Approximate values from a learned model for real and hypothetical materials (not first-principles results)

## Am2OSe2 in P21/c
ML-DFT-HSE06 results
predicted band gap: 0.69 eV

## Pd4Se in P-421c
ML-DFT-r2SCAN results
average linear thermal expansion coefficient at 300 K: 14.5 ×10⁻⁶ K⁻¹

## Cu2HfS3 in P31c, Cu vacancy, in the growth that favours it most
ML-r2SCAN+rVV10 with HSE06 band edges results
remark: further charges may be stable
midgap formation energy: -0.10 eV

## SrNi2P2O8 in I41cd
ML-DFT-HSE06 results
clamped-ion dielectric permittivity ε(∞): 3.06

## La2CuAlO6 in P21/c, paired Cu-on-La and La-on-Cu antisites, charge: 0
ML-DFT-r2SCAN results
antisite pair formation energy (nearby sites): 4.38 eV

## Ac(CN2)Br in P21/m, (1 0 -1) slab
ML-DFT-r2SCAN results
E_surf: 0.46 J/m^2

## Si17.5Ta8.6Sc6.9O66.9 glass
an ML model of a learned potential results
density (d): 3.87 g/cm3

## Pbam Bi2Al4O9(100) on P42/nmc HfO2(001)
ML-r2SCAN+rVV10 results
remark: this method failed a lab check
interfacial work of separation: 0.42 J/m^2

## TaN (110)–monolayer WSi2N4 interface
ML-r2SCAN+rVV10 with HSE06 band edges results
remark: this method failed a lab check
n-SBH: 0.46 eV

## Fe (110)/rock salt-type TaC (001) interface
ML-r2SCAN+rVV10 results
remark: this method failed a lab check
interfacial work of separation: 3.42 J/m^2

## TiRh3C in Pm-3m
ML-DFT-r2SCAN results
electrical resistivity at 300 K: 68 micro-ohm cm

## β-NaFeO2-type magnesium tin nitride, antimony dopant on a tin site
ML-r2SCAN with HSE06 band edges results
remark: further charges may be stable
E(0/−) - E_VBM: 2.59 eV

## ScRu/GaP (110) Schottky junction
ML-DFT-r2SCAN results
interfacial energy γ: -0.62 J/m^2

## ScZrSe6 in Pm
ML-DFT-PBEsol results
enthalpy of formation: -1.04 eV atom⁻¹

## amorphous C40P36Si24 oxide
ML-r2SCAN with HSE06's shift results
remark: a learned potential made the glass; this method failed a lab check
predicted E_g (Tauc): 6.60 eV

## FeCoAs6 in C2/m
ML-DFT-r2SCAN results
average linear thermal expansion coefficient at 300 K: 8.2 ×10⁻⁶ K⁻¹

## La2ThO4Te in P4/mmm, (0 0 1) slab, from the bulk band edges
ML-DFT-HSE06 results
VBM depth below vacuum: 6.36 eV

## Pnnm CrB4(101) on P63/mmc SrAgP(10-10)
ML-r2SCAN+rVV10 results
remark: this method failed a lab check
interfacial work of separation: 1.40 J/m^2

## amorphous S26Se74
ML-r2SCAN+rVV10 results
remark: a learned potential made the glass
formation energy: 0.10 eV atom⁻¹

## AlSi in P2/m
ML-r2SCAN, quasi-harmonic to first order results
r²SCAN orientation-averaged coefficient of linear thermal expansion at 300 K: 9.0 ×10⁻⁶ K⁻¹

## Ni2Ge2SeS4O in C2/m
ML-r2SCAN+rVV10 results
enthalpy of formation: -0.54 eV atom⁻¹

## SrRh5Au7 in Imm2
ML-DFT-r2SCAN results
plasma frequency: 3.32 eV

## RaY6Sb2Te3Se6 in R3c
ML-DFT-r2SCAN results
bulk modulus B_0: 46.4 GPa

## Ag (110)–monolayer ZrS3 interface
ML-r2SCAN+rVV10 with HSE06 band edges results
remark: this method failed a lab check
n-SBH: 0.05 eV

## GeAsTe glass (atomic ratio Ge:As:Te = 19:44:37)
ML-r2SCAN+D3 results
remark: a learned potential made the glass
predicted E_g excluding tail states: 1.09 eV

## CuCa2O3 in C2/m, (1 1 1) slab, from the bulk band edges
ML-DFT-r2SCAN results
VBM depth below vacuum: 3.81 eV

## TlLuTe2 in R-3m, fluorine dopant on a tellurium site
ML-DFT-HSE06 results
remark: further charges may be stable
E(+/0) - E_VBM: 0.70 eV

## Fm-3m GeTe (111)/Fm-3m SrO (100) junction
ML-r2SCAN+rVV10 with HSE06 band edges results
valence band offset E_v(GeTe) − E_v(SrO): 2.50 eV

## Cs3UPu2S6 in C2/m
ML-DFT-HSE06 results
predicted band gap: 0.47 eV

## ZrTaSn in I4/mmm
ML-DFT-r2SCAN results
plasma frequency: 3.67 eV

## Fe impurity in Cu at T = 800 K
ML-DFT-r2SCAN results
grain boundary segregation free energy: -0.14 eV

## CoAsP in P21/c, (1 0 0) slab
ML-DFT-r2SCAN results
r2SCAN-calculated adsorption energy E_ads for NH2: 0.04 eV